At the ML-r2SCAN level, Cr2Rh5 [C2/c] shows a predicted band gap of 0.00 eV.

According to ML-r2SCAN+rVV10 with HSE06 band edges, P4/mmm MnPt(001) on Fd-3m MgAl2O4(100) (remark: this method failed a lab check) has an electron barrier of 3.18 eV.

According to ML-r2SCAN with HSE06 band edges, a Ti₃Ir contact to Si(001), with Mg segregated at the interface (remark: this method failed a lab check) has an electron barrier of 0.29 eV.

At the ML-r2SCAN+rVV10 level, thallium perrhenate [No. 60] shows a hole mass of 2.38 m_e.